* Ba2IClF2 [#99]: ML-HSE06 estimated band gap 5.57 eV
* CrNb4V2SiO20 [#6], O interstitial, defect formation energy minimized over growth conditions: ML-r²SCAN with HSE06 band edges (remark: further charges may be stable) formation energy with Fermi level in mid gap 1.73 eV
* In2HgO4 [#12]: ML-r²SCANh estimated band gap 2.18 eV
* LaSe contact to Si(110), with B segregated at the interface: ML-r2SCAN interface energy 0.96 J/m²
* scandium iodide (ScI3) [#63], Ni on the Sc site: ML-r²SCAN with HSE06 band edges (remark: further charges may be stable) transition level above valence band (0/-1) 0.50 eV
* In0.8125Ga0.1875As/In0.625Al0.375As0.375Sb0.625 on GaAs0.25Sb0.75(001): ML-HSE06 with spin–orbit coupling (remark: this method failed a lab check) electron barrier from the first layer into the second 0.82 eV
* MnAuAl [#194]: ML-r2SCAN estimated band gap 0.00 eV
* glassy La17.3Sc12.4Si11.5O41.1N17.6: ML-HSE06 (remark: a learned potential made the glass) estimated gap with tail states 3.86 eV
* glassy (Ge0.56Ti0.44)O2: ML-r2SCAN (remark: a learned potential made the glass) estimated gap with tail states 3.27 eV
* Li3CaLuSiN4 [P21/m], (100) surface: ML-r2SCAN surface energy 1.04 J/m²
* LuAl(BO3)2 [#148], Y on the Al site: an ML model of the study of a defect (r²SCAN, against HSE06's band edges, with one trapped carrier's self-interaction removed) (remark: further charges may be stable) defect's formation energy in mid-gap, under the growth that favours it 1.64 eV
* lithium cyanamide (Li2CN2) [#139]: ML-r2SCAN hole mass 1.93 m_e
* ZnTe(110) (F-43m) on top of Ca2Ta2O7(010) (Cmc2_1): ML-r²SCAN+rVV10 with HSE06 band edges valence offset (film less substrate) 3.16 eV
* Zn3ScSb3 [I41/amd], neutral Sb vacancy, Sb-rich: ML-r2SCAN formation energy 1.49 eV
* crystalline Pt3Ru in contact with amorphous HfSiO4, with 4.5 interfacial O atoms per nm²: ML-r2SCAN (remark: a learned potential made the glass) unrelaxed work of separation 1.05 J/m²
* Ba4Ga5OsPd2Pt4 [R3]: ML-r2SCAN plasma frequency 2.48 eV